Task: estimate the ML-hybrid DFT (HSE06) result for N18H12O4As4 [P-1].
Answer: estimated Eg 4.40 eV